Estimated by a model fitted to DFT

compound, theory, remark, work of separation [J/m^2]
LaSeF(10-10)/cubic LaAlO3(110) stack, ML-r2SCAN+rVV10, -, 1
TiGe2(111)/AlB2(0001) stack, ML-r2SCAN+rVV10, -, 1.9
RuO2(100)/Cr(110) stack, ML-r2SCAN+rVV10, -, 4.8
InGaAs2(100) [zincblende (110)]/B(10-11) stack, ML-r2SCAN+rVV10, -, 1.8
Fe3Si(111)/La2O2Te(101) stack, ML-r2SCAN+rVV10, this method failed a lab check: work of separation, 1.6
TaSb2(001)/AlB2-type YSi2(11-20) stack, ML-r2SCAN+rVV10, -, 2.2
Ir3Si(001)/Ta5N6(10-10) stack, ML-r2SCAN+rVV10, -, 5.1
Hf5Si3(10-10)/Sm(0001) stack, ML-r2SCAN+rVV10, -, 2.9
Li(100)/IrGe(101) stack, ML-r2SCAN+rVV10, -, 2.6
FeS2(100)/KBr(100) stack, ML-r2SCAN+rVV10, -, 0.3
Ta2Ni(110)/BaMg2Bi2(0001) stack, ML-r2SCAN+rVV10, this method failed a lab check: work of separation, 2.7
Pm-3m YMg(100) on I4/mmm Cs2HgO2(001), ML-r2SCAN+rVV10, this method failed a lab check: work of separation, 0.5
RbErO2(10-14)/Cs2TeCl6(110) stack, ML-r2SCAN+rVV10, -, 0.4
SbI3(01-12)/RbTbSe2(0001) stack, ML-r2SCAN+rVV10, -, 0.3
KCl(110)/RbSmO2(10-14) stack, ML-r2SCAN+rVV10, -, 0.4
Na(100)/TaN(11-20) [P-6m2] stack, ML-r2SCAN+rVV10, -, 1.4
Mg(0001)/B-terminated aluminium diboride-type YB2(0001) stack, ML-r2SCAN+rVV10, "this method has passed no lab check, and failed one on pairs that react", 4.2
Pt5Se4(001)/CsCl(110) stack, ML-r2SCAN+rVV10, this method failed a lab check: work of separation, 0.4
IrO2(101)/Ni3Sn4(100) stack, ML-r2SCAN+rVV10, -, 2.4
R-3 ZnPtF6(01-12) on R-3m SrCN2(01-12), ML-r2SCAN+rVV10, -, 1
P42/nmc ZrO2(001) on Ibam Ba2ZnSb2(010), ML-r2SCAN+rVV10, -, 0.8
TaC(100)/Ag2SiS3(001) stack, ML-r2SCAN+rVV10, this method failed a lab check: work of separation, 0.8
TiO2(112) [I41/amd]/Bi2Te3(0001) stack, ML-r2SCAN+rVV10, -, 0.2
F-43m InAs(110) on P-43n Ag3PO4(110), ML-r2SCAN+rVV10, -, 1
Zr(0001)/MnAl(001) stack, ML-r2SCAN+rVV10, -, 4
Im-3m Cr(110) on P4/mbm Nb3Si2(110), ML-r2SCAN+rVV10, -, 4.2
RhSi(100)/Tl2PtCl6(110) stack, ML-r2SCAN+rVV10, this method failed a lab check: work of separation, 0.6
Fm-3m Fe3Al(100) on P63mc MoN(10-10), ML-r2SCAN+rVV10, -, 4.3
PtSe2(0001)/Bi2Ru2O7(111) stack, ML-r2SCAN+rVV10, -, 0.9
P63/mmc La(0001) on R-3c Ga2O3(0001), ML-r2SCAN+rVV10, this method failed a lab check: work of separation, 2.5
VB2(10-12)/LiGa(110) stack, ML-r2SCAN+rVV10, -, 2.8
RuB2(001)/LiBr(100) stack, ML-r2SCAN+rVV10, this method failed a lab check: work of separation, 1